Rough figures, taken from calculations and perturbed at random.

If approximate HSE is used for interstitial Ga (Ga_i) diffusion in germanium dioxide (GeO2) (P4_2/mnm, rutile, q=+3), the resulting ΔEm ([0 0 1] direction) is about 0.5 eV.
Using approximate HSE, we find that the ΔEm ([1 -1 0] direction) for Al migration by the vacancy mechanism in GeO2 (P42/mnm, rutile, on Ge's site, paired with a vacancy of Ge, charge -5) (remark: The guest and the vacancy have formal charges of one sign, so they may repel, and be kept together only by the definition) is about 2.52 eV.
The 3D migration barrier obtained with approximate r²SCAN for Hf migration by the interstitial mechanism in SiC (F-43m, 3C, charge +4) is about 2.67 eV.
The value we adopt for the approximate r²SCAN migration barrier in the (0 0 1) plane of interstitial Zr (Zr_i) diffusion in aluminum nitride (AlN) (P6_3mc, wurtzite, q=+4) (remark: In r2SCAN a form with the displaced host atom further from the guest, or the host further rearranged, lies up to 0.6 eV below the lowest compact form) is 1.84 eV.
System: interstitial In (In_i) diffusion in zinc selenide (ZnSe) (F-43m, zinc-blende, q=+1); functional: approximate HSE; 3D migration barrier: about 0.41 eV.
We report the approximate r²SCAN 3D migration barrier for interstitial Ge (Ge_i) diffusion in boron nitride (BN) (F-43m, zinc-blende, q=0) as about 5.91 eV.
Approximate r²SCAN predicts the migration barrier in the (0 0 1) plane for diffusion of the La_Al-V_Al complex in aluminum nitride (AlN) (P6_3mc, wurtzite, q=-3) to be about 2.75 eV.
Estimated 3D migration barrier for interstitial Au (Au_i) diffusion in carbon (C) (Fd-3m, diamond-cubic, q=+1) (approximate r²SCAN): 5.12 eV.
With approximate r²SCAN, the 3D migration barrier for diffusion of the Pd_Ni-V_Ni complex in nickel disilicide (NiSi2) (Fm-3m, fluorite-type) (remark: In r2SCAN the search met a form with two or more host atoms on other elements' sites, 2.0 eV under the path's top) is 3.5 eV.
For the 3D migration barrier for Br migration by the interstitial mechanism in ZnS (F-43m, zinc-blende, charge -1), the approximate r²SCAN value is about 0.5 eV.
